Rough figures, taken from calculations and perturbed at random

At the approximate HSE06 level, Sn replacing a Hf atom next to W substituting for Hf in monoclinic HfO2 shows a binding energy (positive if they attract) (Fermi level at the host's own trapped hole's level) of 0.43 eV. According to approximate r2SCAN, S on interstitial sites in charge state +2 in SiC [P63mc] (4H, unpaired electrons: 2) (remark: The search reached its limit of time before it had tried every likely hop, so a lower path is likelier than usual; In r2SCAN, with 0 unpaired electrons, a form that isn't compact lies up to 1.0 eV below the one that the barrier counts from; In r2SCAN, in the spin of this record, a form with the displaced host atom further from the guest, or the host further rearranged, lies up to 0.4 eV below the lowest compact form; If the spin changes on the way, to 0 unpaired electrons, the barrier in r2SCAN could be as low as 2.37 eV; If the spin changes on the way, to 0 unpaired electrons, the barrier in HSE06 could be as low as 2.30 eV) has a migration energy (within the (0 0 1) plane) of 3.2 eV. At the approximate HSE06 level, Ca occupying one Ga site immediately neighbouring Be on the Ga sublattice in wurtzite GaN [P63mc] shows a ε(0/-1) measured down from the conduction band edge of 2.85 eV. At the approximate HSE06 level, the Ge_Al-Mg_Al pair in α-Al2O3 shows a binding energy evaluated at mid-gap of 0.31 eV.